Surrogate-model predictions

- monoclinic HfO2 in P21/c, Se on O's site next to Y on Hf's site: estimated HSE (remark: shallow levels aren't counted) transition level ε(+7/+5) measured from the VBM 0.53 eV